ML estimates for real and hypothetical materials (not calculations).

Calculations on the interface of PbTiO3 with K0.5Na0.5Ta0.75Nb0.25O3 grown on KTaO3(001) with an ML model of a dielectric-dependent hybrid with spin–orbit coupling (remark: this method failed a lab check) yield an E_c(second layer) - E_c(first layer) of 0.1 eV.